Estimates for ideal, clean interfaces

estimated r²SCAN+rVV10 predicts that Fm-3m Pd(111) on Pmn21 Te2SO7(110) (remark: this method failed a lab check: work of separation) has an ideal work of separation of 0.96 J/m2.
estimated r²SCAN+rVV10 gives a TaIrTe4(001) (Pmn21)/Rb2S3(110) (Cmc21) stack (remark: this method failed a lab check: work of separation) an ideal work of separation of 0.27 J/m2.
estimated r²SCAN+rVV10 gives a TaNi2(001) (I4/mmm)/Cu(100) (Fm-3m) stack an ideal work of separation of 3.79 J/m2.
estimated r²SCAN+rVV10 gives Fm-3m TaC(100) on Fm-3m Al(110) an ideal work of separation of 1.68 J/m2.
estimated r²SCAN+rVV10 gives a HfO2(111) (Fm-3m)/4H SiC(0001)B stack an ideal work of separation of 2.23 J/m2.
estimated r²SCAN+rVV10 predicts that NiAl(110) on ZnF2(110) (rutile structure) (remark: this method failed a lab check: a work of adhesion's change between two substrates) has an ideal work of separation of 0.84 J/m2.
estimated r²SCAN+rVV10 gives a ScSe(100) (Fm-3m)/Hf(0001) (P63/mmc) stack an ideal work of separation of 2.14 J/m2.
estimated r²SCAN+rVV10 predicts that a NiAl(111) (Pm-3m)/SiS2(100) (Ibam) stack (remark: this method failed a lab check: work of separation) has an ideal work of separation of 0.62 J/m2.
estimated r²SCAN+rVV10 gives an YB2(10-11) (P6/mmm)/MoS2(0001) (R3m) stack (remark: this method failed a lab check: work of separation) an ideal work of separation of 0.94 J/m2.
estimated r²SCAN+rVV10 gives a TaB(111) (Cmcm)/MnTe(0001) (P63/mmc) stack (remark: this method failed a lab check: work of separation) an ideal work of separation of 1.43 J/m2.
estimated r²SCAN+rVV10 predicts that a ScAl3(100) (Pm-3m)/FePt(001) (P4/mmm) stack has an ideal work of separation of 3.92 J/m2.
estimated r²SCAN+rVV10 predicts that a Ni3Sn4(001) (C2/m)/SrMg(110) (Pm-3m) stack has an ideal work of separation of 1.8 J/m2.